Surrogate-model predictions

Q: What does ML-estimated r2SCAN+rVV10 give for Ba2PCl (10-14) on a GaP (110) substrate?
A: The work of separation is 0.78 J/m².

Q: What does ML-estimated r2SCAN+rVV10 give for Sr2Nb5O9 (001) on an YGe (010) substrate?
A: The work of separation is 2.45 J/m².

Task: estimate the ML-estimated r2SCAN+rVV10 result for Al (111) in contact with Sn-terminated CaSnO3 (010) (remark: this method failed a lab check: a work of adhesion's change between two substrates).
Answer: work of separation 2.41 J/m²

Q: What does ML-estimated r2SCAN+rVV10 give for Cu (110) on a Ba4Sb2O (001) substrate (remark: this method failed a lab check: work of separation)?
A: The work of separation is 1.31 J/m².

Q: What does ML-estimated r2SCAN+rVV10 give for P-43m Cu3VSe4(110) on Fm-3m PbTe(110)?
A: The work of separation is 0.72 J/m².

Task: estimate the ML-estimated r2SCAN+rVV10 result for CrB (010) on a Ga2Te5 (121) substrate (remark: this method failed a lab check: work of separation).
Answer: work of separation 2.76 J/m²

Task: estimate the ML-estimated r2SCAN+rVV10 result for Sn (110) on a Sr2Nb2O7 (010) substrate (remark: this method failed a lab check: work of separation).
Answer: work of separation 0.34 J/m²

Q: What does ML-estimated r2SCAN+rVV10 give for Sc2O2S (0001) on a TbVO4 (100) substrate?
A: The work of separation is 1.13 J/m².

Q: What does ML-estimated r2SCAN+rVV10 give for Y5Si3 (0001) on a SrCuAs (11-20) substrate (remark: this method failed a lab check: work of separation)?
A: The work of separation is 1.81 J/m².

Task: estimate the ML-estimated r2SCAN+rVV10 result for PdHg (101) on an AlO2H (100) substrate (remark: this method failed a lab check: work of separation).
Answer: work of separation 0.36 J/m²

Q: What does ML-estimated r2SCAN+rVV10 give for NiB (111) on a WS2 (0001) substrate (remark: this method failed a lab check: work of separation)?
A: The work of separation is 0.36 J/m².

Task: estimate the ML-estimated r2SCAN+rVV10 result for MgMoN2 (0001) on a CoCr2O4 (111) substrate.
Answer: work of separation 1.88 J/m²

Q: What does ML-estimated r2SCAN+rVV10 give for NaI (100) on a BP (100) substrate?
A: The work of separation is 0.28 J/m².

Q: What does ML-estimated r2SCAN+rVV10 give for GeSe (100) on a SrZnF4 (112) substrate?
A: The work of separation is 0.32 J/m².

Task: estimate the ML-estimated r2SCAN+rVV10 result for P213 CoSi(111) on P-3m1 ZrTe2(0001).
Answer: work of separation 1.3 J/m²

Task: estimate the ML-estimated r2SCAN+rVV10 result for Sc4C3 (100) on a monoclinic HfZrO4 (001) [ferroelectric hafnia (100)] substrate.
Answer: work of separation 1.99 J/m²

Q: What does ML-estimated r2SCAN+rVV10 give for Nb3Te (111) on a NbIr (101) substrate?
A: The work of separation is 3.93 J/m².

Q: What does ML-estimated r2SCAN+rVV10 give for Co2AlSi2 (11-20) on a P (010) substrate (remark: this method failed a lab check: work of separation)?
A: The work of separation is 1.51 J/m².

Q: What does ML-estimated r2SCAN+rVV10 give for ScAl3 (100) on a BaSrTi2O6 (110) [perovskite (100)] substrate (remark: this method failed a lab check: work of separation)?
A: The work of separation is 2.34 J/m².

Q: What does ML-estimated r2SCAN+rVV10 give for Ti6O (10-10) on a TaSi2 (10-11) substrate?
A: The work of separation is 4.73 J/m².

Task: estimate the ML-estimated r2SCAN+rVV10 result for HfH2 (101) on a CaCd2Sb2 (10-11) substrate (remark: this method failed a lab check: work of separation).
Answer: work of separation 0.89 J/m²

Q: What does ML-estimated r2SCAN+rVV10 give for TaGe2 (10-10) on an YCu5 (10-10) substrate?
A: The work of separation is 2.98 J/m².

Task: estimate the ML-estimated r2SCAN+rVV10 result for NiTe2 (0001) on a HfSi (001) substrate.
Answer: work of separation 1.57 J/m²

Q: What does ML-estimated r2SCAN+rVV10 give for Pm-3m CoAl(110) on Pnma Nb2C(100)?
A: The work of separation is 3.26 J/m².